Source of all values: a machine-learned model estimating the named method's output, not calculations or measurements. Some random noise has been added.

We report the estimated DFT (r2SCAN) best-site segregation energy for substitutional selenium on the Si site at the buried interface of Er (hcp)-covered Si(110) (remark: an idealized interface) as -2.3 eV.
For a single bismuth atom replacing Si at the interface of Si(001) with an overlayer of TiGa3 (remark: an idealized interface), the best-site segregation energy expected from estimated DFT (r2SCAN) is about -0.9 eV.
As for magnesium occupying one Si site at the interface that Si(111) forms with Re (remark: an idealized interface), the dopant segregation energy (best interface site relative to the semiconductor interior, negative if the interface is preferred) with estimated DFT (r2SCAN) comes out at -3.4 eV.
For silicon on a host lattice site at the buried interface of Sr5Ge3-covered Ge(110) (remark: an idealized interface), the interface segregation energy expected from estimated DFT (r2SCAN) is about -0.11 eV.
The estimated DFT (r2SCAN) number for the dopant segregation energy (best interface site relative to the semiconductor interior, negative if the interface is preferred) of the cobalt interstitial placed at the CaSi (CrB type)-on-Ge(001) interface (remark: an idealized interface) is about -1.4 eV.
What does estimated DFT (r2SCAN) give for the best-site segregation energy (interface minus semiconductor interior) of the cobalt interstitial at the interface of Si(110) with an overlayer of YZn3 (remark: an idealized interface)? about -1.53 eV.
Evaluating the solute segregation energy (energy with the dopant at its preferred interface site less that with it in the semiconductor) for palladium at an interstitial site at the Si(111) face beneath a layer of W (bcc) (remark: an idealized interface) with estimated DFT (r2SCAN) gives -1.6 eV.
What does estimated DFT (r2SCAN) give for the minimum segregation energy (interface minus semiconductor interior, at the most favourable site) of an interface between PdGe (MnP type) and Si(001) containing a single molybdenum interstitial (remark: an idealized interface)? -2.22 eV.
If estimated DFT (r2SCAN) is used for CaGe on Ge(001) with a single carbon interstitial at the interface (remark: an idealized interface), the resulting bulk-to-interface segregation energy is -1.7 eV.
Applied to an interstitial chlorine atom sitting between the ZrGe2 film and the Ge(110) surface (remark: an idealized interface), estimated DFT (r2SCAN) gives the segregation energy (final minus initial energy as the dopant leaves the semiconductor interior for the best interface site) as -3.6 eV.
For sulfur at an interstitial site at an interface site in the AuCu/Ge(001) stack (remark: an idealized interface), estimated DFT (r2SCAN) gives the best-site segregation energy as -2.1 eV.
What does estimated DFT (r2SCAN) give for the energy of segregation (dopant at the optimal interface site minus dopant in the semiconductor) of one titanium atom in an interstitial position at an interface site in the amorphous Ti0.6Zn0.4O1.6/SiGe(001) stack (remark: an idealized interface; a learned potential made the glass)? -3.2 eV.
Applied to an interface between amorphous Ba0.8La0.2O1.1 and Si(001) containing fluorine at an interstitial site (remark: an idealized interface; a learned potential made the glass), estimated DFT (r2SCAN) gives the interface segregation energy as -3.23 eV.
